Approximate values: calculated results with some random noise added.

Going by approximate HSE06, the (-/2-) charge transition level above the VBM for the V$_{O}$–Sr$_{Hf}$ center in monoclinic ordered Hf$_{0.5}$Zr$_{0.5}$O$_{2}$ (Pc, ordered alloy) should be 4.9 eV.
Density functional theory with approximate HSE06 puts the (2+/+) charge transition level above the VBM for the H$_{i}$–Ti$_{Mg}$ center in B1 MgO at about 3.91 eV.
System: the V$_{O}$–Al$_{Hf}$ center in orthorhombic HfO$_{2}$ (Pca2$_{1}$); functional: approximate r2SCAN; (+/0) charge transition level above the VBM: about 3.5 eV.
According to approximate PBE0, the (0/2-) charge transition level above the VBM for the Ca$_{Y}$–Ca$_{Y}$ center in cubic Y$_{2}$O$_{3}$ (Ia$\bar{3}$) equals 1.94 eV.
We report the approximate PBE0 (5+/3+) charge transition level above the VBM for the S$_{O}$–Li$_{Zn}$ center in wurtzite ZnO (remark: Li_Zn–S_O(+5) can rearrange into a lower defect; Li_Zn–S_O(+5) may not be converged; Li_Zn–S_O(+3) has rearranged away from the named sites; Li_Zn–S_O(+3) may not be converged) as about 0.85 eV.
Within approximate HSE06, the (0/-) charge transition level above the VBM for the Fe$_{i}$–Al$_{Si}$ center in diamond cubic Si (remark: at or just beyond a band edge in HSE06) comes to about 1.41 eV.
Approximate r2SCAN puts the (0/-) charge transition level above the VBM for the B$_{C}$–B$_{C}$ center in diamond (C) at about 1.10 eV.
The value we adopt for the approximate HSE06 (0/-) charge transition level above the VBM of Pd on Si's site in diamond cubic Si (Fd-3m) is about 0.99 eV.
The approximate PBE0 (-/2-) charge transition level above the VBM for the Be$_{Ga}$–Be$_{Ga}$ center in beta-Ga$_{2}$O$_{3}$ is about 1.9 eV.
